Surrogate-model predictions

Calculations on Ta2C(10-10) grown on Na(110) with ML-r2SCAN+rVV10 yield a work of separation W_sep of 1.9 J m-2. Calculations on Pb(111) on MoB(110) (α-MoB structure) with ML-r2SCAN+rVV10 (remark: this method has passed no lab check, and failed one on pairs that react) yield a work of separation W_sep of 1.7 J m-2. With ML-r2SCAN+rVV10, we obtain for Al(111) grown on LaNbO4(010) (remark: this method failed a lab check: work of separation) a work of separation W_sep of 0.8 J m-2. With ML-r2SCAN+rVV10, we obtain for In(101) grown on Pd3Sn(111) a work of separation W_sep of 2.2 J m-2. Calculations on R-3 Y6WO12(10-11) on P3121 Se(10-10) with ML-r2SCAN+rVV10 yield a work of separation W_sep of 0.8 J m-2. With ML-r2SCAN+rVV10, we obtain for Pm-3m NiAl(110) on Pnnm PtO2(010) (remark: this method failed a lab check: work of separation) a work of separation W_sep of 3.1 J m-2. With ML-r2SCAN+rVV10, we obtain for Pa-3 MgSe2(110) on Imma Zn2SnO4(100) [spinel (110)] a work of separation W_sep of 1.4 J m-2. With ML-r2SCAN+rVV10, we obtain for IrGe(101) grown on ZrRh3(100) a work of separation W_sep of 4 J m-2. Calculations on Ti3AlC(110) grown on XeF4(10-2) with ML-r2SCAN+rVV10 (remark: this method failed a lab check: work of separation) yield a work of separation W_sep of 9.7 J m-2. With ML-r2SCAN+rVV10, we obtain for LaBi(100) grown on Hf2Si(211) a work of separation W_sep of 1.8 J m-2. With ML-r2SCAN+rVV10, we obtain for Pnma Pt2Ge3(100) on P63/mmc MnAs(10-10) a work of separation W_sep of 1.8 J m-2. Calculations on Fm-3m CoSi2(110) on I4/mcm TiSb2(101) with ML-r2SCAN+rVV10 yield a work of separation W_sep of 2.2 J m-2. Calculations on NbC(100) grown on As2Se3(010) with ML-r2SCAN+rVV10 (remark: this method failed a lab check: work of separation) yield a work of separation W_sep of 0.5 J m-2. With ML-r2SCAN+rVV10, we obtain for Pm-3n Mo3Ga(111) on R-3 CrGeTe3(0001) (remark: this method failed a lab check: work of separation) a work of separation W_sep of 2.2 J m-2. Calculations on LaMg2(111) grown on TiSi2(010) [Fddd] with ML-r2SCAN+rVV10 yield a work of separation W_sep of 2.5 J m-2. With ML-r2SCAN+rVV10, we obtain for TiRu(100) grown on BaNb4O6(001) a work of separation W_sep of 3.8 J m-2. With ML-r2SCAN+rVV10, we obtain for Pm-3n Nb3Sn(110) on Pnnm CaCl2(110) (remark: this method failed a lab check: work of separation) a work of separation W_sep of 0.9 J m-2. Calculations on GdSb(100) grown on HfSiO4(101) with ML-r2SCAN+rVV10 (remark: this method failed a lab check: work of separation) yield a work of separation W_sep of 1.5 J m-2. Calculations on TiP2S6(100) grown on CdP2(100) with ML-r2SCAN+rVV10 yield a work of separation W_sep of 0.3 J m-2. Calculations on LaNbO4(22-1) grown on TlErS2(0001) with ML-r2SCAN+rVV10 yield a work of separation W_sep of 0.3 J m-2. Calculations on Cr(110) bonded to molybdenum disilicide-type MoSi2(001) with ML-r2SCAN+rVV10 (remark: this method has passed no lab check, and failed one on pairs that react) yield a work of separation W_sep of 4 J m-2. Calculations on P42/mnm RuO2(101) on Pnma GdAlO3(110) with ML-r2SCAN+rVV10 (remark: this method failed a lab check: work of separation) yield a work of separation W_sep of 2.1 J m-2. Calculations on ThNi2(0001) grown on SrPd2(111) with ML-r2SCAN+rVV10 yield a work of separation W_sep of 2.6 J m-2. Calculations on I4/mcm Hf2Ge(112) on P-6m2 ZrTe(10-10) with ML-r2SCAN+rVV10 yield a work of separation W_sep of 1.4 J m-2. Calculations on NiSb2(010) grown on Hf5Te4(110) with ML-r2SCAN+rVV10 yield a work of separation W_sep of 1 J m-2. Calculations on LaZn(110) grown on SiO2(110) [I-42d] with ML-r2SCAN+rVV10 (remark: this method failed a lab check: work of separation) yield a work of separation W_sep of 2.3 J m-2. With ML-r2SCAN+rVV10, we obtain for CoGa(110) grown on Pd(100) a work of separation W_sep of 3.9 J m-2. With ML-r2SCAN+rVV10, we obtain for Sb(01-15) grown on V2C(010) a work of separation W_sep of 2.6 J m-2. Calculations on W(110) bonded to C40-type NbSi2(11−21) with ML-r2SCAN+rVV10 (remark: this method has passed no lab check, and failed one on pairs that react) yield a work of separation W_sep of 4.6 J m-2. Calculations on Ir3Ge7(110) grown on Au(110) with ML-r2SCAN+rVV10 yield a work of separation W_sep of 2.2 J m-2. With ML-r2SCAN+rVV10, we obtain for CuAu3(110) grown on SrRuO3(100) a work of separation W_sep of 2 J m-2. With ML-r2SCAN+rVV10, we obtain for Ti(0001) bonded to wolframite-type MgWO4(010) (remark: this method failed a lab check: a work of adhesion's change between two substrates) a work of separation W_sep of 3.3 J m-2.